README: all listed values are machine-learned estimates of what the stated method would give and should not be cited as calculations or measurements. Some random noise has been added.

The ML-estimated DFT-r2SCAN prediction for the bulk-to-interface segregation energy of the chromium (bcc)/silicon(111) heterointerface hosting a substitutional C atom (remark: an idealized interface) is -0.8 eV.
We report the ML-estimated DFT-r2SCAN segregation energy for the Fe interstitial sitting between the Hf2Ni film and the silicon(001) surface (remark: an idealized interface) as -2.42 eV.
Turning to one F atom in an interstitial position at the silicon(111) face beneath a layer of IrGa (relaxed from COD 1523837) (remark: an idealized interface), the ML-estimated DFT-r2SCAN segregation energy (best interface site versus semiconductor bulk, negative values favour pile-up) amounts to -1.6 eV.
Entry for substitutional Ga on the Ge site where a-Lu0.8Nb0.2O1.7 meets germanium(001) (remark: an idealized interface; a learned potential made the glass): ML-estimated DFT-r2SCAN dopant segregation energy (positive if the dopant prefers the semiconductor interior to every interface site) = -0.3 eV.
Modelling interstitial W at the interface that silicon(110) forms with ruthenium dioxide (remark: an idealized interface) with ML-estimated DFT-r2SCAN, one finds that the minimum segregation energy (interface minus semiconductor interior, at the most favourable site) is -0.50 eV.
For the In_Si substitutional defect at the junction of VRh3 and silicon(111) (remark: an idealized interface), ML-estimated DFT-r2SCAN gives the solute segregation energy (energy with the dopant at its preferred interface site less that with it in the semiconductor) as -1.21 eV.
ML-estimated DFT-r2SCAN segregation energy (negative when the best interface site is more stable than a site inside the semiconductor) for the Nb interstitial at the ditantalum silicide (CuAl2 type)/silicon(001) interface (remark: an idealized interface): -1.4 eV.
ML-estimated DFT-r2SCAN bulk-to-interface transfer energy (dopant energy at the best interface site minus that in the semiconductor) for niobium dihydride on silicon(110) with a single Mo interstitial at the interface (remark: an idealized interface): -2.1 eV.
